Estimates for ideal, clean interfaces

Compound, Functional, Work of separation [J/m²]
Fm-3m CaF2(110)/R-3 MgTiO3(01-12) stack, ML-estimated r²SCAN+rVV10, 0.97
Fm-3m PtIn2(110) on P63/mmc Ho(10-11), ML-estimated r²SCAN+rVV10, 2.74